Calculated results with some random noise added

Task: estimate the approximate HSE06 result for the Al_Si-Be_Si complex in 4H-SiC.
Answer: thermodynamic charge transition level (0/-1) from the valence band 0.54 eV

Q: What does approximate HSE06 give for one Y atom in place of a host Hf atom and F substituting for O on neighbouring sites in polar orthorhombic HfO2?
A: The (+1/0) level measured from the valence band maximum is -0.18 eV.

Task: estimate the approximate HSE06 result for a N vacancy in BN [F-43m] (remark: v_N(-3) can rearrange into a lower defect; v_N(-3) has rearranged away from the named sites; v_N can rearrange into a lower defect; at or just beyond a band edge in HSE06).
Answer: transition level above valence band (-1/-3) 6.66 eV

Q: What does approximate HSE06 give for the nearest-neighbour pair of a vacancy on the Al sublattice and the Ge_Al substitutional defect in wurtzite AlN (remark: v_Al can rearrange into a lower defect)?
A: The binding energy evaluated at the conduction band's bottom is 0.31 eV.

Task: estimate the approximate HSE06 result for Na on Sn's site next to Na on Sn's site in alpha-SnO [P4/nmm].
Answer: binding energy evaluated at mid-gap -0.37 eV

Q: What does approximate HSE06 give for a vacant Si site beside a C atom occupying a Si site in alpha-quartz SiO2 [P3221] (remark: C_Si–v_Si(-4) may not be converged; C_Si–v_Si can rearrange into a lower defect; some electrons of C_Si(-2) may be the host's own; the host may rearrange around C_Si(-2); v_Si(-4) may not be converged)?
A: The binding energy evaluated at the conduction band's bottom is 0.28 eV.

Q: What does approximate HSE06 give for the nearest-neighbour pair of an extra H atom between lattice sites and the F-on-O substitution in hafnon, HfSiO4?
A: The binding energy (positive if they attract) (F_O(+1) + H_i(-1) → F_O–H_i(0)) is 0.93 eV.

Q: What does approximate HSE06 give for the W_In-V_In pair in crystalline InGaZnO4, with Ga and Zn ordered in rows (remark: W_In(+3) may not be converged)?
A: The binding energy (attraction positive) for W_In(+3) + v_In(-3) → W_In–v_In(0) is 4.02 eV.

Q: What does approximate HSE06 give for an extra, interstitial H atom paired with a H atom at an interstitial site in bulk 2H-WSe2?
A: The binding energy associated with H_i(+1) + H_i(+1) → H_i–H_i(+2) is -0.63 eV.

Task: estimate the approximate HSE06 result for one F atom in place of a host O atom paired with a single Hf atom replacing Al at nearest-neighbour distance in alpha-Al2O3 [R-3c].
Answer: transition level above valence band (-1/-2) 7.35 eV

Q: What does approximate HSE06 give for the Al_Zr-Ta_Zr pair in m-ZrO2?
A: The equilibrium binding energy at the conduction band's bottom is -0.01 eV.